Estimates, from a fitted model

Columns: ML-estimated band gap [eV]; ML-estimated enthalpy of formation ΔH_f [eV/atom]; ML-estimated Young modulus [GPa]; ML-estimated thermal conductivity k [W/mK]; ML-estimated melting point [kelvins]
Si<sub>25</sub>Ge<sub>7</sub> 1.02 -0.06 146 51 1462
K0.94Cs0.06AuCl3 1.68 -1.12 17.9 0.76 628
AlAsSe<sub>3</sub> 1.76 -0.56 33.9 1.3 827
Cs4CeBi3Se8 0.99 -1.09 36.0 0.42 1145
AgSbSeO 1.19 -0.66 67 0.64 992
InCl<sub>3</sub> (indium(III) chloride) 5.10 -1.40 20.0 1.7 681
Cs<sub>2</sub>Si<sub>3</sub>PdS<sub>8</sub> (P2<sub>1</sub>2<sub>1</sub>2<sub>1</sub>) 2.17 -1.05 23.7 1.1 979
Cd<sub>3</sub>Ge<sub>0.21</sub>Si<sub>0.79</sub>O (Imma) 0.86 -0.51 59 2.6 825
Sr<sub>3</sub>Si<sub>3</sub>BrO<sub>8</sub> 6.35 -3.28 103 1.8 1808
Nd<sub>0.05</sub>Ce<sub>0.95</sub>NbO<sub>4</sub> 3.26 -3.44 140 2.5 2107
NdSe<sub>0.92</sub>S<sub>0.08</sub>Cl 2.44 -2.40 73 1.1 1471
C<sub>0.95</sub>O<sub>0.05</sub> 1.91 -0.05 191 90 1715
Hf<sub>3</sub>Se<sub>8</sub> 1.05 -1.28 59 2.5 1539
KSnAsS4 2.11 -0.65 26.3 1.0 773
Eu<sub>0.97</sub>Mg<sub>0.03</sub>Ag<sub>2</sub>GeSe<sub>4</sub> 1.75 -0.79 39.4 0.53 1098
AlAgB14 1.82 -0.09 377 22 1938